Neural-network predictions (not calculations).

ML-r2SCAN with hybrid band edges gives the Si0.9Mg0.1O1.9–SiGe interface (remark: a learned potential made the glass; this method failed a lab check) a conduction band step from SiGe to Si0.9Mg0.1O1.9 of 3.44 eV.
ML-r2SCAN with hybrid band edges gives the Si0.6Ti0.4O1.45N0.36–Si interface (remark: a learned potential made the glass; this method failed a lab check) a conduction band step from Si to Si0.6Ti0.4O1.45N0.36 of 0.86 eV.